Machine-learning estimates, not calculations

- diamond, interstitial F next to interstitial Mn: estimated HSE06 (remark: shallow levels aren't counted) E_C − ε(+1/0) 2.4 eV
- 4H-SiC (P63mc), Se_Si substitution paired with tellurium substituting for silicon: ML-HSE06 pair binding energy (Se_Si(0) + Te_Si(+2) → Se_Si–Te_Si(+2)) 0.46 eV
- alpha-Al2O3 (R-3c), 1NN complex of Re occupying one Al site with substitutional K on the Al site: ML-HSE06 (remark: shallow levels aren't counted) transition level above valence band (+1/0) 2.02 eV
- beta-Si₃N₄, vanadium at an interstitial site next to a Si-on-N antisite: ML-HSE06 (remark: shallow levels aren't counted) charge-state transition level (+/0) referenced to the VBM 3.05 eV
- fluorite-type CoSi2, Be_Co bound to a nearest-neighbour Co vacancy: ML-predicted r2SCAN long-range migration barrier 2.48 eV
- ZnO (P63mc), mobile interstitial Pd, q = +3, wurtzite: ML-HSE06 migration enthalpy 0.96 eV
- ZB GaAs, first-neighbour pair formed by one Si atom in place of a host As atom and a single F interstitial: ML-predicted HSE06 binding energy of the 0 complex 0.92 eV
- ceria (CeO2) (Fm-3m), Sc_Ce-Cr_i complex: estimated HSE06 (remark: shallow levels aren't counted) thermodynamic charge transition level (0/-1) from the valence band 3.23 eV
- diamond cubic Si (Fd-3m), Li_i-Li_i complex: ML-estimated HSE06 (remark: shallow levels aren't counted) +2/0 transition level relative to the CBM (downward) 0.18 eV
- Hf0.5Zr0.5O2 in hafnia's polar orthorhombic form, with Hf and Zr in alternate (001) planes, La_Hf substitution paired with a Li_Hf substitution: estimated HSE06 (remark: shallow levels aren't counted) -1/-2 level, VBM-referenced 1.44 eV
- cassiterite (SnO2), Ca on Sn's site next to interstitial F: ML-HSE06 binding energy of the pair in charge state +1 1.38 eV
- orthorhombic Si2N2O, complex of interstitial F and one Te atom in place of a host O atom at nearest-neighbour separation: ML-predicted HSE06 equilibrium binding energy at the conduction band's bottom 0.07 eV
- alpha-quartz SiO2, P_Si substitution beside copper at a silicon site: ML-predicted HSE06 (remark: shallow levels aren't counted) ε(0/-1) referenced to the valence band edge 2.66 eV
- In0.5Ga0.5As, with In and Ga in alternate (001) planes (the real alloy is mostly random), nearest-neighbor pair of a vacancy on the In site and a Sc atom occupying an In site: surrogate HSE06 (remark: shallow levels aren't counted) 0/-1 level, VBM-referenced 0.11 eV
- zinc-blende GaP, K_Ga substitution next to Mg in place of one Ga atom: estimated HSE06 (remark: shallow levels aren't counted) 0/-1 transition level relative to the CBM (downward) 1.99 eV
- monoclinic HfO2 (P21/c), Ti at a site normally held by Hf and the Ag-on-Hf substitution on neighbouring sites: estimated HSE06 (remark: shallow levels aren't counted) -3/-4 level below the conduction band minimum 1.12 eV
- rhombohedral LaAlO3, As in place of one La atom paired with substitutional W on the La sublattice: ML-estimated HSE06 (remark: shallow levels aren't counted) ε(+2/+1) above the valence band maximum 3.1 eV
- zinc-blende InP, Cd on the In sublattice with the Mn interstitial as its nearest neighbour: ML-estimated HSE06 binding energy (positive if they attract) (Cd_In(-1) + Mn_i(+2) → Cd_In–Mn_i(+1)) 0.91 eV
- cubic BN, nearest-neighbour configuration of the Ag-on-B substitution and the Cl-on-N substitution: ML-estimated HSE06 binding energy associated with Ag_B(0) + Cl_N(+2) → Ag_B–Cl_N(+2) 1.55 eV
- TiO2 (I41/amd), interstitial bromine diffusion, anatase, charge +3: ML-predicted r2SCAN migration energy 1.34 eV
- germanium, As_Ge-Na_i complex: ML-estimated HSE06 binding energy of the complex formed via As_Ge(+1) + Na_i(+1) + 2 e⁻ → As_Ge–Na_i(0) 0.11 eV
- wurtzite GaN, C substituting for N paired with Re at a site normally held by Ga at nearest-neighbour distance: ML-HSE06 (remark: shallow levels aren't counted) (+2/+1) level measured from the valence band maximum 0.96 eV
- monoclinic Ga2O3, Y on Ga's site next to interstitial C: ML-HSE06 (remark: shallow levels aren't counted) +1/0 transition level relative to the CBM (downward) 0.99 eV
- CdTe (F-43m), migration of interstitial La, zinc-blende, charge +3: ML-estimated r2SCAN activation energy for migration 1.06 eV